LiIn(CS2)2(001) surface (Pbcn) | ML-r2SCAN | DFT-r2SCAN adsorption energy of atomic hydrogen: 0.90 eV
SrCuIn5(221) surface (Cmcm) | ML-BEEF-vdW, on RPBE's structures | adsorption energy ΔE_H calculated with the BEEF-vdW functional: 0.09 eV
ZnPdGeO4(011) surface (Pnma) | ML-RPBE | N adsorption energy (RPBE): 2.31 eV
HoZrSb (I4/mmm), (101) surface | ML-RPBE | CO adsorption energy (RPBE): -2.59 eV
Sc5CPo4(010) surface (Immm) | ML-r2SCAN | E_ads of CO (r2SCAN): -1.49 eV
Ti2BeIr3Rh3(010) surface (C2) | an ML model of the study of adsorption in HSE06+D4 (starting from r2SCAN's structures) | S adsorption energy (HSE06+D4): -2.88 eV
Sc2HfTaZn4(130) surface (I4/m) | ML-RPBE | H adsorption energy (RPBE): -0.88 eV
Ca3Cu2 (Cmc21), (100) surface | ML-RPBE | CO adsorption energy (RPBE): -1.00 eV
LaAgAu(100) surface (Immm) | ML-RPBE | H adsorption energy (RPBE): -0.28 eV
Ba3Sr3Co4O14(10-10) surface (P-62m) | ML-RPBE | H adsorption energy (RPBE): -1.79 eV
Nb6Al3Ga3Mo6N4 (P-31m), (10-12) surface | an ML model of the study of adsorption in HSE06 (starting from r2SCAN's structures) | adsorption energy E_ads of Cl at the HSE06 level: -2.22 eV
NiGa3(001) surface (I4/mmm) | ML-RPBE | N adsorption energy (RPBE): 0.72 eV